* WLuO4N (C2/m): ML-r2SCAN+rVV10 ΔE_f -2.43 eV atom⁻¹
* Mg3ZnO4 (Pmn21), (110) surface: ML-r²SCAN ionization potential (IP) 5.77 eV